Q: What does ML-r2SCAN give for Pd3Al4Cu in P2/m?
A: The K0 is 154 GPa.

Task: estimate the ML-r2SCAN result for Y5Zn in C2/m.
Answer: K0 43 GPa

Task: estimate the ML-r2SCAN+rVV10 result for Sc6BiO12 in R-3.
Answer: K0 175 GPa

Q: What does ML-PBEsol give for LiRu7N in Imm2?
A: The K0 is 268 GPa.

Task: estimate the ML-r2SCAN result for ScTi3Mo2C6 in R-3m.
Answer: K0 278 GPa

Task: estimate the ML-r2SCAN result for Ga2AgBiPd4 in P-3m1.
Answer: K0 118 GPa

Task: estimate the ML-r2SCAN+rVV10 result for CdInAlS4 in P2/m.
Answer: K0 44 GPa

Q: What does ML-r2SCAN give for Ag5F in Cmmm?
A: The K0 is 99 GPa.